Machine-learning estimates, not calculations

When tetragonal AgYTe2(100) on top of tetragonal potassium tetrachloroplatinate (001) is calculated with ML-r2SCAN+rVV10, the work of separation is 0.17 J/m2.
We ran ML-r2SCAN+rVV10 on tetragonal zinc fluoride (101) on top of tetragonal Sr4P2O(101) and found that its work of separation is 1.63 J/m2.
When monoclinic Nb2Se(001) on top of δ-NbN(100) is calculated with ML-r2SCAN+rVV10, the work of separation is 1.36 J/m2.
When cubic cesium fluoride (100) on top of pyrite-type ruthenium ditelluride (100) is calculated with ML-r2SCAN+rVV10, the work of separation is 0.25 J/m2.
We ran ML-r2SCAN+rVV10 on cubic rubidium oxide (110) on top of tetragonal tin dioxide (100) and found that its work of separation is 0.97 J/m2.
When lead(001) on tantalum nitride (10−11) (ε-TaN type) is calculated with ML-r2SCAN+rVV10 (remark: this method has passed no lab check, and failed one on pairs that react), the work of separation is 1.39 J/m2.
When Fm-3m LaS(100) on I41md NbAs(001) is calculated with ML-r2SCAN+rVV10, the work of separation is 2.16 J/m2.
We ran ML-r2SCAN+rVV10 on hexagonal ruthenium(0001) on top of cubic rubidium hexachloroplatinate (111) (remark: this method failed a lab check: work of separation) and found that its work of separation is 0.87 J/m2.